Wherever a method is named below, the value is a machine-learned estimate of what it would give, not a calculation or measurement. Some random noise has been added.

Here the sequential binding energy (energy with which the preformed neutral cluster holds one further neutral interstitial) for the Pd interstitial held at a single Sn3V defect in silicon is given by ML-estimated HSE06 as about 1.8 eV.
Turning to one Mn atom in an interstitial position added to a vacancy whose nearest neighbours include one Mg in Si (Fd-3m), the ML-estimated HSE06 capture energy (drop in energy on adding one neutral interstitial to the neutral cluster) amounts to about 2.52 eV.
In the case of the Zr_Ge substitutional defect next to one Ag atom in place of a host Ge atom in SiGe, the neutral-state binding energy from ML-estimated HSE06 is 0.8 eV.
System: the 1NN complex of a single Se atom replacing Si with a vacancy left by a missing Si atom in SiGe (F-43m); functional: ML-estimated HSE06; neutral-state binding energy: 2.1 eV.
Modelling one N atom in an interstitial position and Ta substituting for Ge side by side in germanium with ML-estimated HSE06, one finds that the neutral binding energy (referenced to the two isolated neutral defects, positive if pairing is favoured) is 2.9 eV.
In ML-estimated HSE06, the pair stabilization energy (energy saved by combining two neutral defects into a neutral complex) associated with the P_Si substitutional defect in the first coordination shell of one C atom in place of a host Si atom in SiGe (F-43m) is 0.2 eV.
For a monovacancy with two Sb and one In substituted in its first shell in silicon (remark: all defects neutral), we find the ML-estimated HSE06 overall binding energy to be about 4.80 eV.
